Approximate values from a learned model:

Cl5Cs2OTa (space group Cmcm) by ML-r2SCAN+rVV10 and HSE06 -> band center of the strongest IR absorption 728 cm^-1
Ag5O4TeV (space group P4/nmm) by ML-r²SCAN -> band center of the strongest IR absorption 789 cm^-1
Cl4Li2Pd (space group Cmce) by ML-r²SCAN -> band center of the strongest IR absorption 294 cm^-1
K3NaGe4O6 (space group R3) by ML-r²SCAN -> band center of the strongest IR absorption 637 cm^-1
Ca5O6Sr (space group C2/m) by ML-r2SCAN+rVV10 and r2SCAN -> band center of the strongest IR absorption 260 cm^-1
As2O6Sr (space group Pnma) by ML-r²SCAN -> band center of the strongest IR absorption 504 cm^-1
Ag2CuZnH6 (space group P21/c) by ML-r2SCAN and HSE06 -> band center of the strongest IR absorption 1118 cm^-1
Ca3InFeO6 (space group R-3c) by ML-r²SCAN -> band center of the strongest IR absorption 293 cm^-1
BaCaZnSbAs (space group Cmc21) by ML-r2SCAN+rVV10 and r2SCAN -> band center of the strongest IR absorption 180 cm^-1
Ca3Ga2N4 (space group C2/c) by ML-r²SCAN -> band center of the strongest IR absorption 417 cm^-1
Ag2CrFO2 (space group P-3m1) by ML-r2SCAN and PBEsol+U -> band center of the strongest IR absorption 471 cm^-1
stannic pyrophosphate (space group C2/c) by ML-r2SCAN+U and HSE06 -> band center of the strongest IR absorption 1048 cm^-1
Al2Ba3MoO9 (space group P-3m1) by ML-r²SCAN -> band center of the strongest IR absorption 240 cm^-1
Sr2MgGa4Te6Se3 (space group Cm) by ML-r²SCAN -> band center of the strongest IR absorption 204 cm^-1
LaNaSe2 (space group P-421m) by ML-r2SCAN+rVV10 and r2SCAN -> band center of the strongest IR absorption 131 cm^-1
CsLi3Te2 (space group C2/m) by ML-r2SCAN+rVV10 and HSE06 -> band center of the strongest IR absorption 262 cm^-1
Al2LiNbO6 (space group I-4m2) by ML-r²SCAN -> band center of the strongest IR absorption 502 cm^-1
CCoLi3O7P (space group P21) by ML-r2SCAN+U and HSE06 -> band center of the strongest IR absorption 1437 cm^-1
Al4Mg3MoNi2O18Si (space group P-1) by ML-r2SCAN+U and PBEsol+U -> band center of the strongest IR absorption 610 cm^-1
AlO6TeY (space group P-31c) by ML-r²SCAN -> band center of the strongest IR absorption 528 cm^-1
Cu2GeMgTe4 (space group I-42m) by ML-r2SCAN+rVV10 and r2SCAN -> band center of the strongest IR absorption 250 cm^-1
B3BeKO6 (space group C2221) by ML-r²SCAN -> band center of the strongest IR absorption 1250 cm^-1
Ba2S5Te (space group Cm) by ML-r2SCAN+rVV10 and r2SCAN -> band center of the strongest IR absorption 195 cm^-1
BaO14P4Te2 (space group C2/c) by ML-r2SCAN+U and HSE06 -> band center of the strongest IR absorption 958 cm^-1